ML-DFT (r2SCAN) gives Cu₂Si₂Y (P4/nmm) (remark: probably metallic, and in good metals electrons carry most of the heat) a minimum lattice thermal conductivity of 1.12 W/(m K).
ML-DFT (r2SCAN) predicts that NpNi2 (Fd-3m) (remark: probably metallic, and in good metals electrons carry most of the heat) has a minimum lattice thermal conductivity of 0.746 W/(m K).
ML-DFT (r2SCAN) gives Si₃Yb₅ (P6₃/mcm) (remark: probably metallic, and in good metals electrons carry most of the heat) a minimum lattice thermal conductivity of 0.540 W/(m K).
ML-DFT (r2SCAN) predicts that C₂SbSc₄Sn (P-6m2) (remark: probably metallic, and in good metals electrons carry most of the heat) has a minimum lattice thermal conductivity of 1.08 W/(m K).
ML-DFT (r2SCAN) predicts that GaPd₂Y₂ (Immm) (remark: probably metallic, and in good metals electrons carry most of the heat) has a minimum lattice thermal conductivity of 0.633 W/(m K).
ML-DFT (r2SCAN) predicts that Cu₂Rh₇Sr₃ (R-3m) (remark: probably metallic, and in good metals electrons carry most of the heat) has a minimum lattice thermal conductivity of 0.772 W/(m K).
ML-DFT (r2SCAN) gives As₃Ge₃Pt₅Ti₆ (P4/mmm) (remark: probably metallic, and in good metals electrons carry most of the heat) a minimum lattice thermal conductivity of 0.84 W/(m K).
ML-DFT (r2SCAN) predicts that CuPdTe2 (P-3m1) (remark: probably metallic, and in good metals electrons carry most of the heat) has a minimum lattice thermal conductivity of 0.513 W/(m K).
ML-DFT (r2SCAN) gives Cr3CuGa2C (Fd-3m) (remark: probably metallic, and in good metals electrons carry most of the heat) a minimum lattice thermal conductivity of 1.41 W/(m K).
ML-DFT (r2SCAN) gives Sc2TaVGe2 (Immm) (remark: probably metallic, and in good metals electrons carry most of the heat) a minimum lattice thermal conductivity of 0.89 W/(m K).
ML-DFT (r2SCAN) predicts that Ge₃S₁₂Y₄ (R3c) has a minimum lattice thermal conductivity of 0.604 W/(m K).
ML-DFT (r2SCAN) gives C₆Ge₅In₃Sc₁₂U (Pmm2) (remark: probably metallic, and in good metals electrons carry most of the heat) a minimum lattice thermal conductivity of 1.07 W/(m K).
ML-DFT (r2SCAN) gives RbS₈V₅ (Cm) a minimum lattice thermal conductivity of 0.97 W/(m K).
ML-DFT (r2SCAN) predicts that Cu₂PSeSr₂ (P-6m2) (remark: probably metallic, and in good metals electrons carry most of the heat) has a minimum lattice thermal conductivity of 0.732 W/(m K).
ML-DFT (r2SCAN) predicts that HfSc4Fe21Co7Pd7N4 (P-4m2) (remark: probably metallic, and in good metals electrons carry most of the heat) has a minimum lattice thermal conductivity of 1.19 W/(m K).
ML-DFT (r2SCAN) gives Ag₅F₄O₄Te (Amm2) (remark: probably metallic, and in good metals electrons carry most of the heat) a minimum lattice thermal conductivity of 0.629 W/(m K).